{"formula": "TaIr on AlGaN2(10-10)", "xc": "ML-r²SCAN with HSE06 band edges", "remark": "this method failed a lab check", "electron barrier [eV]": 1.73}
{"formula": "NbAl3 on InAs(001)", "xc": "ML-r²SCAN with HSE06 band edges", "remark": "this method failed a lab check", "electron barrier [eV]": -0.48}
{"formula": "film of Mo₃S₄ on AlN(0001̄)", "xc": "ML-r²SCAN with HSE06 band edges", "remark": "this method failed a lab check", "electron barrier [eV]": 3.38}
{"formula": "NiSi2 on AlGaN2(0001)", "xc": "ML-r²SCAN with HSE06 band edges", "remark": "this method failed a lab check", "electron barrier [eV]": 1.35}
{"formula": "film of MgY on 4H-SiC(0001)", "xc": "ML-r²SCAN with HSE06 band edges", "remark": "this method failed a lab check", "electron barrier [eV]": 1.12}
{"formula": "film of Ni₂Ge on GaN(101̄0)", "xc": "ML-r²SCAN with HSE06 band edges", "remark": "this method failed a lab check", "electron barrier [eV]": 1.14}
{"formula": "film of YC₂ on O-terminated diamond(001)", "xc": "ML-r²SCAN with HSE06 band edges", "remark": "this method failed a lab check", "electron barrier [eV]": 3.70}
{"formula": "film of ScPd₂Ga on AlGaN₂(101̄0)", "xc": "ML-r²SCAN with HSE06 band edges", "remark": "this method failed a lab check", "electron barrier [eV]": 1.70}